Estimated by a model fitted to DFT

When P63/mmc CaIn2P2 (10-10)/Fm-3m NaBr (100) is calculated with ML-estimated r2SCAN+rVV10, the work per unit area to separate the interface into two free surfaces is 0.35 J/m^2.

When P63/mmc K3Bi(0001) on R-3m Ba3Nb2O8(0001) is calculated with ML-estimated r2SCAN+rVV10, the work per unit area to separate the interface into two free surfaces is 0.92 J/m^2.

When N-ended Ta2N (−12−11) with a Rh (111) overlayer is calculated with ML-estimated r2SCAN+rVV10 (remark: this method has passed no lab check, and failed one on pairs that react), the reversible work per unit area to separate the interface into two free surfaces is 4.45 J/m^2.

When I4/mmm BaO2 (110)/P63/mmc Na3As (0001) is calculated with ML-estimated r2SCAN+rVV10, the work per unit area to separate the interface into two free surfaces is 0.65 J/m^2.

We ran ML-estimated r2SCAN+rVV10 on I-42d ZnSnP2 (100)/I41/a SrWO4 (001) and found that its work per unit area to separate the interface into two free surfaces is 0.44 J/m^2.

We ran ML-estimated r2SCAN+rVV10 on P42/mnm MoO2 (100)/P-4m2 Ga2AsP (100) [zincblende (110)] (remark: this method failed a lab check: work of separation) and found that its work per unit area to separate the interface into two free surfaces is 0.64 J/m^2.

We ran ML-estimated r2SCAN+rVV10 on P-62m TaN (10-10)/Fd-3m LaNi2 (110) and found that its work per unit area to separate the interface into two free surfaces is 3.55 J/m^2.

When Fm-3m PtSn2 (110)/P4/mbm Nb3B2 (110) is calculated with ML-estimated r2SCAN+rVV10, the work per unit area to separate the interface into two free surfaces is 3.3 J/m^2.

We ran ML-estimated r2SCAN+rVV10 on I4/mmm Ba4Sb2O(001) on I41/a SrMoO4(001) and found that its work per unit area to separate the interface into two free surfaces is 0.68 J/m^2.

We ran ML-estimated r2SCAN+rVV10 on Pm-3n Nb3Au (111)/F-43m GaP (111)A (remark: this method failed a lab check: work of separation) and found that its work per unit area to separate the interface into two free surfaces is 3.48 J/m^2.

When F-43m VFeSb (110)/R3m MoS2 (0001) is calculated with ML-estimated r2SCAN+rVV10, the work per unit area to separate the interface into two free surfaces is 0.81 J/m^2.

We ran ML-estimated r2SCAN+rVV10 on Fm-3m Mg2Sn (110)/Fddd RuAl2 (111) and found that its work per unit area to separate the interface into two free surfaces is 1.66 J/m^2.

When P-3m1 TiSe2 (0001)/P42/mnm RuO2 (110) is calculated with ML-estimated r2SCAN+rVV10, the work per unit area to separate the interface into two free surfaces is 0.39 J/m^2.

We ran ML-estimated r2SCAN+rVV10 on Pm-3m CsAu (110)/C2/m BaBiO3 (111) and found that its work per unit area to separate the interface into two free surfaces is 0.71 J/m^2.

We ran ML-estimated r2SCAN+rVV10 on Pnma SrRuO3 (010)/P-3m1 Mg3Sb2 (0001) (remark: this method failed a lab check: work of separation) and found that its work per unit area to separate the interface into two free surfaces is 2.55 J/m^2.

When Pnma ThS2 (011)/Aea2 Si2CN4 (100) is calculated with ML-estimated r2SCAN+rVV10, the work per unit area to separate the interface into two free surfaces is 0.98 J/m^2.

When I41/amd TiO2 (101)/R-3m RbHoO2 (10-14) is calculated with ML-estimated r2SCAN+rVV10, the work per unit area to separate the interface into two free surfaces is 1.02 J/m^2.

When Fd-3m Fe3O4 (111)/Pm-3m RuAl (100) is calculated with ML-estimated r2SCAN+rVV10, the work per unit area to separate the interface into two free surfaces is 4.09 J/m^2.

We ran ML-estimated r2SCAN+rVV10 on F-43m ScNiSb(110) on I4/mcm RbN3(001) and found that its work per unit area to separate the interface into two free surfaces is 0.79 J/m^2.

We ran ML-estimated r2SCAN+rVV10 on Pm-3n Mo3Ge (100)/Fd-3m Ge (111) (remark: this method failed a lab check: work of separation) and found that its work per unit area to separate the interface into two free surfaces is 3.1 J/m^2.

We ran ML-estimated r2SCAN+rVV10 on Pm-3n V3Sn (100)/I4/mcm Ta5Si3 (211) and found that its work per unit area to separate the interface into two free surfaces is 4.34 J/m^2.

When Fm-3m NiSi2 (110)/Fm-3m Au (100) is calculated with ML-estimated r2SCAN+rVV10, the work per unit area to separate the interface into two free surfaces is 2.41 J/m^2.

When P42/mmc PtS(100) on R-3m RbDyS2(0001) is calculated with ML-estimated r2SCAN+rVV10, the work per unit area to separate the interface into two free surfaces is 0.75 J/m^2.

We ran ML-estimated r2SCAN+rVV10 on P63/mmc NiSb(10-11) on C2/c Li3TaO4(001) (remark: this method failed a lab check: work of separation) and found that its work per unit area to separate the interface into two free surfaces is 1.07 J/m^2.